Estimated by a model fitted to DFT

orthorhombic FeB(001) grown on hexagonal SrPd5(10-10)
functional: ML-estimated r2SCAN+rVV10
interface separation energy: 3.78 J/m2

orthorhombic NiGe(001) grown on cubic V3Ge(100)
functional: ML-estimated r2SCAN+rVV10
interface separation energy: 3.41 J/m2

tetragonal Ta5Si3(101) grown on orthorhombic YGe(001)
functional: ML-estimated r2SCAN+rVV10
interface separation energy: 2.7 J/m2

P2/c ScTaO4(110) on F-43m AlSb(110)
functional: ML-estimated r2SCAN+rVV10
interface separation energy: 0.82 J/m2

bcc K(100) grown on orthorhombic LaRh(001)
functional: ML-estimated r2SCAN+rVV10
interface separation energy: 0.61 J/m2

monoclinic Ni5Ge3(110) grown on CsCl-type SmRh(100)
functional: ML-estimated r2SCAN+rVV10
interface separation energy: 3.8 J/m2

tetragonal BaTe2(101) grown on rock-salt TbN(100)
functional: ML-estimated r2SCAN+rVV10
interface separation energy: 0.72 J/m2

fcc Au(100) grown on orthorhombic Y3Ge5(001)
functional: ML-estimated r2SCAN+rVV10
interface separation energy: 2.5 J/m2